Surrogate-model predictions

| Crystal | Symmetry | Case | Functional | Remark | Result |
|---|---|---|---|---|---|
| o-HfO2 | Pca21 | N-on-O substitution and one Li atom in an interstitial position on neighbouring sites | surrogate HSE06 | shallow levels aren't counted | (0/-2) level measured from the valence band maximum 5.69 eV |
| low quartz (SiO2) | - | single Re atom replacing Si immediately neighbouring the Br-on-O substitution | ML-estimated HSE06 | - | binding energy (positive if they attract) (Br_O(+1) + Re_Si(+1) → Br_O–Re_Si(+2)) -0.18 eV |
| zinc-blende ZnS | - | Se substituting S and migrating via a S vacancy with charge +2 | ML-predicted HSE06 | - | migration barrier 1.78 eV |
| alpha-Al2O3 | R-3c | complex of tin replacing an aluminum atom and a cobalt atom at an interstitial site | ML-predicted HSE06 | - | equilibrium binding energy at the valence band's top -1.44 eV |
| wurtzite AlN | P63mc | interstitial vanadium atom paired with a substitutional selenium impurity at the nitrogen site | estimated HSE06 | shallow levels aren't counted | trap level Et − Ev (2+/+) 3.49 eV |
| cuprite Cu2O | - | +2 state of Be interstitial | surrogate r2SCAN | - | rate-limiting migration barrier 0.58 eV |
| zinc-blende GaAs | - | P on Ga's site next to a vacancy of Ga | ML-estimated HSE06 | shallow levels aren't counted | 0/-1 thermodynamic level (from VBM) 0.28 eV |
| wurtzite GaN | - | copper atom at an interstitial site beside magnesium on the gallium site | estimated HSE06 | - | binding energy for Mg_Ga(-1) + Cu_i(+1) → Mg_Ga–Cu_i(0) 0.88 eV |